These calculated values have been blurred a little, so none is exact

Crystal	Symmetry	Case	Functional	Remark	(−1/−2) CTL above the VBM [eV]
α-Al2O3	R-3c	Ga on Al's site next to Zr on Al's site	approximate DFT-HSE06	some electrons of Ga_Al–Zr_Al(-2) may be the host's own	7.91